# Learned estimates of DFT results for materials that may not exist (not simulated directly)

[ML-r2SCAN+rVV10] S2Se12Si7 (I-4), (101)-oriented surface, from the bulk band edges: ionization potential = 6.4 eV
[ML-r2SCAN with HSE06 band edges] Al2FK5O13Si4 (P21/m), S on the F site (remark: further charges may be stable): trap level Et − Ev (0/-1) = 2.6 eV
[ML-r2SCAN+rVV10] CuCoS2 (R3m): isotope-pure κph at T = 300 K, averaged over directions (BTE, r2SCAN) = 14 W m-1 K-1
[ML-r²SCAN] HfGe2 on β-Ga2O3(001): interface energy per unit area = -1.3 J/m^2